Estimates for ideal, clean interfaces

{"formula": "Im-3m Fe(110) on P63/mmc Cr2AlC(10-10)", "xc": "ML-predicted r2SCAN+rVV10", "work of separation [J m⁻²]": 3.1}
{"formula": "Nb3Si(100) [P42/n] covered by ditantalum silicide (101) [I4/mcm]", "xc": "ML-predicted r2SCAN+rVV10", "work of separation [J m⁻²]": 4.1}
{"formula": "Ti3AlN(100) [Pm-3m] covered by scandium monosulfide (100) [Fm-3m]", "xc": "ML-predicted r2SCAN+rVV10", "work of separation [J m⁻²]": 1.5}
{"formula": "CaNb2O4(100) [Pbcm] covered by silver bromide (100) [Fm-3m]", "xc": "ML-predicted r2SCAN+rVV10", "work of separation [J m⁻²]": 1}
{"formula": "Cmcm YSi(111) on I41/amd Sn(100)", "xc": "ML-predicted r2SCAN+rVV10", "work of separation [J m⁻²]": 1.5}
{"formula": "P-31m CaSb2O6(10-11) on P42/mnm MgF2(101)", "xc": "ML-predicted r2SCAN+rVV10", "work of separation [J m⁻²]": 0.9}
{"formula": "LaRu2(100) [Fd-3m] covered by hafnium diboride (11-20) [P6/mmm]", "xc": "ML-predicted r2SCAN+rVV10", "work of separation [J m⁻²]": 4.4}
{"formula": "ruthenium(10-10) [P63/mmc] covered by niobium monoxide (110) [Pm-3m]", "xc": "ML-predicted r2SCAN+rVV10", "work of separation [J m⁻²]": 3.1}
{"formula": "lanthanum hafnate (110) [Fd-3m] covered by lanthanum zirconate (110) [Fd-3m]", "xc": "ML-predicted r2SCAN+rVV10", "work of separation [J m⁻²]": 2.4}
{"formula": "Fd-3m Ge(110) on F-43m GaP(100)", "xc": "ML-predicted r2SCAN+rVV10", "work of separation [J m⁻²]": 1.6}
{"formula": "I4/mcm TiSb2(110) on I-4 InPS4(100)", "xc": "ML-predicted r2SCAN+rVV10", "remark": "this method failed a lab check: work of separation", "work of separation [J m⁻²]": 1.2}
{"formula": "BaAg2(011) [Imma] covered by rhenium(0001) [P63/mmc]", "xc": "ML-predicted r2SCAN+rVV10", "work of separation [J m⁻²]": 2.2}
{"formula": "strontium zirconate (001) [Pnma] covered by aluminum arsenide (110) [F-43m]", "xc": "ML-predicted r2SCAN+rVV10", "work of separation [J m⁻²]": 1.9}
{"formula": "Na4OI2(001) [I4/mmm] covered by niobium carbide (100) [Fm-3m]", "xc": "ML-predicted r2SCAN+rVV10", "remark": "this method failed a lab check: work of separation", "work of separation [J m⁻²]": 0.4}
{"formula": "silicon(111) [Fd-3m] covered by cobalt(111) [Fm-3m]", "xc": "ML-predicted r2SCAN+rVV10", "remark": "this method failed a lab check: work of separation", "work of separation [J m⁻²]": 3.5}
{"formula": "barium selenide (100) [Fm-3m] covered by dinickel boride (101) [I4/mcm]", "xc": "ML-predicted r2SCAN+rVV10", "remark": "this method failed a lab check: work of separation", "work of separation [J m⁻²]": 1.2}
{"formula": "copper cadmium tin sulfide (001) [I-42m] covered by tantalum nitride (100) [Fm-3m]", "xc": "ML-predicted r2SCAN+rVV10", "remark": "this method failed a lab check: work of separation", "work of separation [J m⁻²]": 1.1}
{"formula": "P4/nmm LaOCl(001) on P42/mnm MnO2(100)", "xc": "ML-predicted r2SCAN+rVV10", "work of separation [J m⁻²]": 0.3}
{"formula": "silver(100) [Fm-3m] covered by Mn2Au(110) [I4/mmm]", "xc": "ML-predicted r2SCAN+rVV10", "work of separation [J m⁻²]": 2.1}